Crystal, Functional, Remark, Result
"lanthanum scandate/potassium tantalate heterojunction, pseudomorphic on NdScO3(001)", an ML model of a dielectric-dependent hybrid+SOC, this method failed a lab check, valence-band offset (LaScO3 minus KTaO3) 0.00 eV
SrHfO3/KTa0.25Nb0.75O3 on PbHfO3(001), an ML model of a dielectric-dependent hybrid+SOC, this method failed a lab check, valence-band offset (SrHfO3 minus KTa0.25Nb0.75O3) -0.67 eV
"lanthanum scandate/SrSn0.75Zr0.25O3 heterojunction, pseudomorphic on PbZr0.25Sn0.75O3(001)", an ML model of a dielectric-dependent hybrid+SOC, this method failed a lab check, valence-band offset (LaScO3 minus SrZr0.25Sn0.75O3) 0.57 eV
"LaSc0.5Al0.5O3/potassium niobate heterojunction, pseudomorphic on KTaO3(001)", an ML model of a dielectric-dependent hybrid+SOC, this method failed a lab check, valence-band offset (LaAl0.5Sc0.5O3 minus KNbO3) -0.14 eV
"Ca0.5Pb0.5Zr0.75Sn0.25O3/potassium tantalate heterojunction, pseudomorphic on Ca0.5Pb0.5Zr0.5Sn0.5O3(001)", an ML model of a dielectric-dependent hybrid+SOC, this method failed a lab check, valence-band offset (Ca0.5Pb0.5Zr0.75Sn0.25O3 minus KTaO3) 0.88 eV
"lanthanum scandate/CaHf0.25Zr0.75O3 heterojunction, pseudomorphic on KNbO3(001)", an ML model of a dielectric-dependent hybrid+SOC, this method failed a lab check, valence-band offset (LaScO3 minus CaZr0.75Hf0.25O3) 0.51 eV
"β-AlInO3/β-Ga1.75Al0.25O3 heterojunction, pseudomorphic on β-Al0.25In0.25Ga1.5O3(001)", an ML model of a dielectric-dependent hybrid+SOC, this method failed a lab check, valence-band offset (β-AlInO3 minus β-Al0.25Ga1.75O3) 0.07 eV
"β-Ga1.25Al0.75O3/β-Ga1.75In0.25O3 heterojunction, pseudomorphic on β-Al1.5Ga0.5O3(−201)", an ML model of a dielectric-dependent hybrid+SOC, this method failed a lab check, valence-band offset (β-Al0.75Ga1.25O3 minus β-In0.25Ga1.75O3) -0.33 eV
"potassium tantalate/BaTi0.75Zr0.25O3 heterojunction, pseudomorphic on SrSnO3(001)", an ML model of a dielectric-dependent hybrid+SOC, this method failed a lab check, valence-band offset (KTaO3 minus BaZr0.25Ti0.75O3) -0.05 eV
"KSb0.75Ta0.25O3/silver niobate heterojunction, pseudomorphic on Ba0.5Pb0.5TiO3(001)", an ML model of a dielectric-dependent hybrid+SOC, this method failed a lab check, valence-band offset (KTa0.25Sb0.75O3 minus AgNbO3) -1.31 eV
"lead titanate/Y0.5Bi0.5Al0.25Lu0.75O3 heterojunction, pseudomorphic on BaGeO3(001)", an ML model of a dielectric-dependent hybrid+SOC, this method failed a lab check, valence-band offset (PbTiO3 minus Y0.5Bi0.5Al0.25Lu0.75O3) -0.05 eV
CaZr0.5Sn0.5O3/BiGaO3 on SrHfO3(001), an ML model of a dielectric-dependent hybrid+SOC, this method failed a lab check, valence-band offset (CaZr0.5Sn0.5O3 minus BiGaO3) -1.48 eV
"strontium hafnate/silver niobate heterojunction, pseudomorphic on KNbO3(001)", an ML model of a dielectric-dependent hybrid+SOC, this method failed a lab check, valence-band offset (SrHfO3 minus AgNbO3) -1.23 eV
"Bi0.5Y0.5ScO3/Sr0.5Ba0.5TiO3 heterojunction, pseudomorphic on SrZr0.5Ti0.5O3(001)", an ML model of a dielectric-dependent hybrid+SOC, this method failed a lab check, valence-band offset (Y0.5Bi0.5ScO3 minus Ba0.5Sr0.5TiO3) 0.50 eV
"β-In0.25Al0.75GaO3/β-Ga1.25Al0.75O3 heterojunction, pseudomorphic on β-Al0.75Ga1.25O3(−201)", an ML model of a dielectric-dependent hybrid+SOC, this method failed a lab check, valence-band offset (β-Al0.75In0.25GaO3 minus β-Al0.75Ga1.25O3) 0.23 eV
"β-ScGaO3/β-AlGa0.5In0.5O3 heterojunction, pseudomorphic on β-Al1.25In0.5Ga0.25O3(001)", an ML model of a dielectric-dependent hybrid+SOC, this method failed a lab check, valence-band offset (β-ScGaO3 minus β-AlIn0.5Ga0.5O3) 0.03 eV
"β-Al0.5In0.25Ga1.25O3/β-In0.5Al0.5GaO3 heterojunction, pseudomorphic on β-Al0.5Ga1.5O3(010)", an ML model of a dielectric-dependent hybrid+SOC, this method failed a lab check, valence-band offset (β-Al0.5In0.25Ga1.25O3 minus β-Al0.5In0.5GaO3) -0.13 eV
"Pb0.5Ba0.5HfO3/Sr0.5Ca0.5Hf0.75Sn0.25O3 heterojunction, pseudomorphic on LaGa0.25Sc0.75O3(001)", an ML model of a dielectric-dependent hybrid+SOC, this method failed a lab check, valence-band offset (Ba0.5Pb0.5HfO3 minus Sr0.5Ca0.5Hf0.75Sn0.25O3) 1.05 eV
"β-Ga1.5Al0.5O3/β-In0.25Al0.75GaO3 heterojunction, pseudomorphic on β-Al1.25In0.5Ga0.25O3(−201)", an ML model of a dielectric-dependent hybrid+SOC, this method failed a lab check, valence-band offset (β-Al0.5Ga1.5O3 minus β-Al0.75In0.25GaO3) -0.04 eV
β-Ga2O3/β-AlGaO3 on β-In0.5Ga1.5O3(001), an ML model of a dielectric-dependent hybrid+SOC, this method failed a lab check, valence-band offset (β-Ga2O3 minus β-AlGaO3) 0.12 eV
"β-AlGa0.75In0.25O3/β-Ga0.5Al1.5O3 heterojunction, pseudomorphic on β-AlGaO3(010)", an ML model of a dielectric-dependent hybrid+SOC, this method failed a lab check, valence-band offset (β-AlIn0.25Ga0.75O3 minus β-Al1.5Ga0.5O3) 0.09 eV
"sodium antimonate/SrSn0.25Zr0.75O3 heterojunction, pseudomorphic on KTaO3(001)", an ML model of a dielectric-dependent hybrid+SOC, this method failed a lab check, valence-band offset (NaSbO3 minus SrZr0.75Sn0.25O3) -0.14 eV
"potassium niobate/strontium hafnate heterojunction, pseudomorphic on KTaO3(001)", an ML model of a dielectric-dependent hybrid+SOC, this method failed a lab check, valence-band offset (KNbO3 minus SrHfO3) 0.40 eV
NaNbO3/Ba0.5Ca0.5Zr0.25Hf0.75O3 on LaAlO3(001), an ML model of a dielectric-dependent hybrid+SOC, this method failed a lab check, valence-band offset (NaNbO3 minus Ba0.5Ca0.5Zr0.25Hf0.75O3) 0.08 eV
"KNb0.5Ta0.5O3/silver niobate heterojunction, pseudomorphic on BaTi0.75Ge0.25O3(001)", an ML model of a dielectric-dependent hybrid+SOC, this method failed a lab check, valence-band offset (KTa0.5Nb0.5O3 minus AgNbO3) -0.81 eV
La0.5Bi0.5InO3/PbHfO3 on Sr0.5Pb0.5TiO3(001), an ML model of a dielectric-dependent hybrid+SOC, this method failed a lab check, valence-band offset (La0.5Bi0.5InO3 minus PbHfO3) -0.01 eV
"Pb0.5Sr0.5SnO3/KNb0.25Ta0.75O3 heterojunction, pseudomorphic on Sr0.5Pb0.5Zr0.25Sn0.75O3(001)", an ML model of a dielectric-dependent hybrid+SOC, this method failed a lab check, valence-band offset (Sr0.5Pb0.5SnO3 minus KTa0.75Nb0.25O3) 0.32 eV
"lead titanate/Pb0.5Ca0.5SnO3 heterojunction, pseudomorphic on LaGaO3(001)", an ML model of a dielectric-dependent hybrid+SOC, this method failed a lab check, valence-band offset (PbTiO3 minus Ca0.5Pb0.5SnO3) 0.32 eV
NaTaO3/BaTiO3 on LaInO3(001), an ML model of a dielectric-dependent hybrid+SOC, this method failed a lab check, valence-band offset (NaTaO3 minus BaTiO3) -0.27 eV
"YSc0.5Al0.5O3/silver tantalate heterojunction, pseudomorphic on KTaO3(001)", an ML model of a dielectric-dependent hybrid+SOC, this method failed a lab check, valence-band offset (YAl0.5Sc0.5O3 minus AgTaO3) -0.71 eV
"β-Al1.5In0.25Ga0.25O3/β-Ga0.75Al1.25O3 heterojunction, pseudomorphic on β-Ga2O3(001)", an ML model of a dielectric-dependent hybrid+SOC, this method failed a lab check, valence-band offset (β-Al1.5In0.25Ga0.25O3 minus β-Al1.25Ga0.75O3) -0.09 eV
PbTiO3/SrSn0.5Ti0.5O3 on BiAl0.5Lu0.5O3(001), an ML model of a dielectric-dependent hybrid+SOC, this method failed a lab check, valence-band offset (PbTiO3 minus SrSn0.5Ti0.5O3) 1.61 eV